# Surrogate-model predictions for real and hypothetical materials (not simulated directly)

Task: estimate the ML-r2SCAN+rVV10 with HSE06 band edges result for monolayer HfS2 supported on As(01-12) (remark: this method failed a lab check).
Answer: barrier height Φ_Bn 0.25 eV

Task: estimate the ML-r2SCAN meta-GGA result for a (110)-oriented orthorhombic IrNZr3 surface (Cmcm).
Answer: γ_surf 2.07 J m⁻²